We used a machine-learned model to estimate what the named method would give for every value below; these are not calculations or measurements. Some random noise has been added.

With exchange and correlation described by surrogate HSE06, the pairing energy (positive = bound) for neutral defects for a nearest-neighbor Sb_{Se}–Si_{Zn} pair in cubic ZnSe is 3.2 eV.
Density functional theory with surrogate r²SCAN puts the relaxed work of separation (impurity left on the energetically preferred surface) for the In(101)-on-RuSi(110) interface carrying 1.1e15 atoms/cm² of O (remark: not checked against measurements) at 1.08 J m-2.
The table lists the surrogate HSE06 complex binding energy (neutral defects, energy released on pairing) for a Na$_{\mathrm{i}}$-F$_{\mathrm{S}}$ pair in zinc-blende ZnS (F$\bar{4}$3m) as 1.6 eV.
Checked the surrogate HSE06 binding energy E_b (positive if bound) for neutral pair from neutral constituents for a lanthanum–phosphorus defect pair (La_{Ga}–P_{Ga}) in wurtzite gallium nitride and got 1.1 eV.
Turning to the Cu(111)/RuO$_{2}$(110) interface after the addition of N impurities at 8.9e14 cm⁻² (remark: not checked against measurements), the surrogate r²SCAN work of separation (relaxed, with the impurity staying on whichever surface gives the lower energy) amounts to 0.45 J m-2.
[surrogate r²SCAN] The segregation energy (minimum dopant energy over interface sites minus its energy within the semiconductor) for a single N atom replacing Si at an interface site in the ScGe/Si(100) stack (remark: an idealized interface) is about -3.2 eV.
Within the surrogate HSE06 approximation, the pair binding energy for neutral pair from neutral constituents (energy cost of separating the pair) for a complex of a substitutional S dopant and the Li interstitial (S_{Si}–Li_{i}) in Si-I takes the value 0.61 eV.
The table lists the surrogate r²SCAN segregation energy for one Al atom in place of a host Si atom located at the Si(100)/a-CaO boundary (remark: an idealized interface; a learned potential made the glass) as -1.2 eV.
Entry for the Ru_i-S_As associate in zinc-blende AlAs (F-43m): surrogate HSE06 E_bind for neutral pair from neutral constituents (positive if bound) = 0.5 eV.
For a complex of an interstitial Mn atom and substitutional Bi on the C site in 4H-carborundum (P63mc), surrogate HSE06 gives the binding energy for neutral defects (energy cost of separating the pair) as 0.1 eV.
In the case of the (Sb_F + Si_F) complex in cubic CaF2, the binding energy (positive if they attract) (between neutral defects) from surrogate HSE06 is about 1.9 eV.
Based on surrogate r²SCAN, the relaxed adhesion energy (work per area to split the interface, minimized over which surface keeps the impurity) for Ir(001) bonded to RuO$_{2}$(110) with an amount of Cl equivalent to 0.45 ML in between (remark: not checked against measurements) is estimated at about 0.1 J m-2.
For reference, the surrogate r²SCAN segregation energy (best interface site versus semiconductor bulk, negative values favour pile-up) for a single Zn atom replacing Si sitting between the HfIr$_{3}$ (relaxed from COD 1522740) film and the SiGe(110) surface (remark: an idealized interface) is -0.6 eV.
The surrogate r²SCAN prediction for the relaxed work of adhesion of the interface between Ni(001) and PdCoO$_{2}$(01-12) containing an amount of O equivalent to 0.59 ML (remark: not checked against measurements) is 1.37 J m-2.
The film-substrate work of separation (including relaxation, with the impurity remaining on the surface where it is more stable) that surrogate r2SCAN+rVV10 assigns to Co(0001) bonded to La$_{2}$SiO$_{5}$(100) with 6.7e14 F atoms per square centimetre in between (remark: this method failed a lab check: a work of adhesion's change between two substrates) is about 0.80 J m-2.
Within the surrogate HSE06 approximation, the pairing energy (neutral defects, positive means attraction) for B on Si's site next to interstitial Cr in zinc-blende SiGe (F-43m, an ordered alloy) takes the value 1.48 eV.
Applied to F at the O position paired with a vanadium interstitial defect in bixbyite In2O3 (Ia-3, cubic), surrogate HSE06 gives the binding energy (neutral pair from neutral constituents, > 0 is attractive) as about -0.95 eV.
The predicted binding energy Eb (neutral pair from neutral constituents, energy released on pairing) for the copper–strontium complex (Cu_Ge–Sr_Ge) in diamond-cubic germanium (Fd-3m, cubic), using surrogate HSE06, is 1.84 eV.
